crystal & space group & case & functional & formation energy of a pair of neighbouring anti-site defects [eV] \\
\hline
V4Pd2C3 & R-3m, No. 166 & single C ↔ V site swap, charge: 0 & ML-r2SCAN & 6.98 \\
ordered K0.5Na2.5P & Immm, No. 71 & single P ↔ Na site swap, charge: 0 & ML-r2SCAN & 2.13 \\
LaPd5 & P6/mmm & La and Pd on each other's sites, charge: 0 & ML-r2SCAN & 2.87 \\
GdCuZn2 & Cmcm, No. 63 & single Gd ↔ Cu site swap, charge: 0 & ML-r2SCAN & 2.36 \\
SnFe8C7 & R-3m, No. 166 & single Fe ↔ Sn site swap, charge: 0 & ML-r2SCAN & 2.07 \\
KLiMnS2 & I-4m2, No. 119 & single S ↔ K site swap, charge: 0 & ML-r2SCAN & 5.08 \\
HfSr3C4 & Pm-3m & Hf and Sr on each other's sites, charge: 0 & ML-r2SCAN & 2.42 \\
SrIn2CoGe2 & Cmcm, No. 63 & single In ↔ Co site swap, charge: 0 & ML-r2SCAN & 1.69 \\
CaGeTeO5 & Pbca, No. 61 & single Ca ↔ Te site swap, charge: 0 & ML-r2SCAN & 2.04 \\
Ca2Tc3O8 & P42/mcm, No. 132 & single Ca ↔ Tc site swap, charge: 0 & ML-r2SCAN & 3.17 \\
NbPd9Co2 & P4/mmm, No. 123 & single Co ↔ Nb site swap, charge: 0 & ML-r2SCAN & 0.13 \\
Hf2Te & P63/mmc, No. 194 & single Hf ↔ Te site swap, charge: 0 & ML-r2SCAN & 4.48 \\